About these data: all values are estimated by a machine-learned model of the named method and are neither calculated nor measured. Some random noise has been added.

The total cluster binding energy that surrogate HSE06 assigns to a vacant site bordered by three Bi and one P in substitutional positions in Ge (Fd-3m) (remark: all defects neutral) is 6.1 eV.
What does surrogate HSE06 give for the interstitial trapping energy of Mo at an interstitial site bound to the dopant-decorated vacancy Al3V in Si (Fd-3m) (remark: all defects neutral)? about 2.7 eV.
If you need the relaxed work of separation (cost per unit area of detaching the film, with the impurity on the more favourable face) for the AgMg(110)/rhombohedral MoB2-type MoB2(10-14) stack with a sheet density of 6.4e14 C atoms per cm² between the layers (remark: not checked against measurements), surrogate r2SCAN gives 2.3 J/m².
Note that the surrogate HSE06 pair binding strength (energy by which the neutral pair lies below its separate neutral constituents) for the nearest-neighbour configuration of Hf substituting for Ge and the Pt_i defect in SiGe, ordered as zinc blende (the real alloy is random) is about 2.9 eV.
Method: surrogate r2SCAN+rVV10; property: relaxed separation energy per unit area; structure: the interface between Bi(0001) and monoclinic tungsten trioxide-type WO3(001) containing 6.5 atoms of O per square nanometre (remark: this method failed a lab check: a work of adhesion's change between two substrates); value: about 0.3 J/m2.
Surrogate r2SCAN | an interstitial Ta atom at an interface site in the ZrN/Ge(001) stack (remark: an idealized interface) | segregation energy (best interface site versus semiconductor bulk, negative values favour pile-up) | -3.2 eV
Surrogate HSE06 | the C interstitial and an extra Ta atom between lattice sites side by side in bulk hexagonal BN (remark: all defects neutral) | defect-pair binding energy | 3.64 eV
With the surrogate HSE06 functional, the binding energy (neutral pair relative to its separate neutral parts, positive if bound) for the Cu interstitial and In occupying one Zr site side by side in zircon, ZrSiO4 works out to 5.5 eV.
Result for the TiN(001)/Zr-ended SrZrO3(010) (orthorhombic perovskite structure) interface with 0.47 ML of N (remark: not checked against measurements), surrogate r2SCAN level, relaxed work of separation (impurity left on the energetically preferred surface): about 0.02 J/m².
The surrogate r2SCAN value of the segregation energy (negative when the best interface site is more stable than a site inside the semiconductor) for interstitial N in the interfacial region of HfC (rock salt)/SiGe(001) (remark: an idealized interface) is -3.55 eV.
Note that the surrogate r2SCAN segregation energy per dopant atom for one N atom in place of a host Ge atom in the interfacial region of Hf5Si3/Ge(111) (remark: an idealized interface) is -4.66 eV.
The surrogate HSE06 number for the defect binding energy (pair and separate parts all uncharged, positive means bound) of Sb at a site normally held by Ge directly beside Pd on the Si sublattice in SiGe (F-43m) is about 2.1 eV.
For a system consisting of an extra Ti atom between lattice sites at the interface that Ge(110) forms with TiSi (remark: an idealized interface), the surrogate r2SCAN interfacial segregation energy is about -2.6 eV.
The surrogate r2SCAN prediction for the segregation energy (best interface site versus semiconductor bulk, negative values favour pile-up) of substitutional C on the Si site at the amorphous Hf0.6Mg0.4O1.6/Si(001) interface (remark: an idealized interface; a learned potential made the glass) is -0.9 eV.
